ML-r²SCAN+rVV10 predicts that Ni(001) on Si-ended Ti3SiC2(0001) (312 MAX structure) (remark: this method failed a lab check) has a W_sep of 4.77 J/m^2. ML-r²SCAN+rVV10 gives In(101) deposited on Pt2Si(100) (ThH2 type) (remark: this method failed a lab check) a W_sep of 2.18 J/m^2. ML-r²SCAN+rVV10 predicts that Cd(0001) deposited on Sr-terminated SrHfO3(010) (orthorhombic perovskite type) (remark: this method failed a lab check) has a W_sep of 0.66 J/m^2. ML-r²SCAN+rVV10 predicts that Mo(110) deposited on ZrN(110) (rock salt type) (remark: this method failed a lab check) has a W_sep of 3.90 J/m^2. ML-r²SCAN+rVV10 gives Sn(100) deposited on LiGaO2(100) (β-NaFeO2 type) (remark: this method failed a lab check) a W_sep of 1.17 J/m^2. ML-r²SCAN+rVV10 predicts that CuPd(110) deposited on LiF(001) (rock salt type) (remark: this method failed a lab check) has a W_sep of 0.46 J/m^2. ML-r²SCAN+rVV10 gives Pb(111) deposited on KCl(001) (rock salt type) (remark: this method failed a lab check) a W_sep of 0.23 J/m^2. ML-r²SCAN+rVV10 predicts that Mg(0001) on Na2O(111) (antifluorite structure) (remark: this method failed a lab check) has a W_sep of 0.30 J/m^2. ML-r²SCAN+rVV10 gives Sn(100) deposited on PbF2(111) (fluorite type) (remark: this method failed a lab check) a W_sep of 0.38 J/m^2. ML-r²SCAN+rVV10 gives Ag(111) deposited on Mg-terminated KMgF3(001) (cubic perovskite type) (remark: this method failed a lab check) a W_sep of 0.46 J/m^2. ML-r²SCAN+rVV10 gives Pd(001) deposited on ZnO(10−10) (wurtzite type) (remark: this method failed a lab check) a W_sep of 1.83 J/m^2. ML-r²SCAN+rVV10 predicts that Al3Sc(111) deposited on Sr-terminated SrHfO3(010) (orthorhombic perovskite type) (remark: this method failed a lab check) has a W_sep of 1.03 J/m^2. ML-r²SCAN+rVV10 predicts that Al(111) deposited on NbN(110) (rock salt type) (remark: this method failed a lab check) has a W_sep of 2.90 J/m^2. ML-r²SCAN+rVV10 gives AgMg(110) deposited on Ti-terminated Ti5Si3(0001) (Mn5Si3 type) (remark: this method failed a lab check) a W_sep of 2.19 J/m^2. ML-r²SCAN+rVV10 predicts that AgMg(110) deposited on ReB2(10−10) (rhenium diboride type) (remark: this method failed a lab check) has a W_sep of 3.00 J/m^2. ML-r²SCAN+rVV10 predicts that Ag(001) on Mo-ended Mo3Si(110) (A15 structure) (remark: this method failed a lab check) has a W_sep of 2.76 J/m^2. ML-r²SCAN+rVV10 predicts that Rh(111) deposited on RhSi(110) (FeSi type) (remark: this method failed a lab check) has a W_sep of 4.14 J/m^2. ML-r²SCAN+rVV10 gives Ce(111) on In2O3(11−20) (corundum structure) (remark: this method failed a lab check) a W_sep of 3.48 J/m^2. ML-r²SCAN+rVV10 predicts that Ir(111) on Nb-ended NbB2(0001) (aluminium diboride structure) (remark: this method failed a lab check) has a W_sep of 6.33 J/m^2. ML-r²SCAN+rVV10 predicts that V(110) deposited on CoO-terminated PtCoO2(01−11) (delafossite type) (remark: this method failed a lab check) has a W_sep of 4.78 J/m^2. ML-r²SCAN+rVV10 gives Na(110) deposited on B-terminated YB2(0001) (aluminium diboride type) (remark: this method failed a lab check) a W_sep of 2.39 J/m^2. ML-r²SCAN+rVV10 predicts that Hf(0001) deposited on VN(110) (rock salt type) (remark: this method failed a lab check) has a W_sep of 4.63 J/m^2. ML-r²SCAN+rVV10 predicts that K(110) deposited on TaSi2(11−21) (C40 type) (remark: this method failed a lab check) has a W_sep of 0.98 J/m^2. ML-r²SCAN+rVV10 predicts that Nb(110) deposited on LaGaO3(010) (orthorhombic perovskite type) (remark: this method failed a lab check) has a W_sep of 3.21 J/m^2. ML-r²SCAN+rVV10 predicts that CuAu(101) deposited on SrO(001) (rock salt type) (remark: this method failed a lab check) has a W_sep of 0.89 J/m^2. ML-r²SCAN+rVV10 gives V(110) deposited on CoSi(110) (FeSi type) (remark: this method failed a lab check) a W_sep of 4.51 J/m^2. ML-r²SCAN+rVV10 predicts that CoAl(110) deposited on Zr-terminated ZrB2(0001) (aluminium diboride type) (remark: this method failed a lab check) has a W_sep of 4.47 J/m^2. ML-r²SCAN+rVV10 gives Re(0001) deposited on NbB(010) (CrB type) (remark: this method failed a lab check) a W_sep of 4.94 J/m^2. ML-r²SCAN+rVV10 gives Al(111) deposited on W2C(111) (ζ-Fe2N type) (remark: this method failed a lab check) a W_sep of 3.13 J/m^2. ML-r²SCAN+rVV10 gives Cr(110) deposited on Mo5Si3(101) (W5Si3 type) (remark: this method failed a lab check) a W_sep of 4.34 J/m^2. ML-r²SCAN+rVV10 gives Rh(001) deposited on La-terminated La2SiO5(010) (X1 oxyorthosilicate type) (remark: this method failed a lab check) a W_sep of 1.29 J/m^2. ML-r²SCAN+rVV10 predicts that Sb(0001) deposited on HfC(001) (rock salt type) (remark: this method failed a lab check) has a W_sep of 0.70 J/m^2.